Q: What does ML-DFT (r2SCAN) give for amorphous Mg$_{0.64}$La$_{0.26}$Ga$_{0.05}$Ta$_{0.05}$O$_x$ (remark: a learned potential made the glass)?
A: The formation energy per atom is -3.0 eV/atom.

Task: estimate the ML-RPBE result for the (011) surface of GaSi2As (Pmn21).
Answer: RPBE-calculated hydrogen adsorption energy ΔE_H* -0.4 eV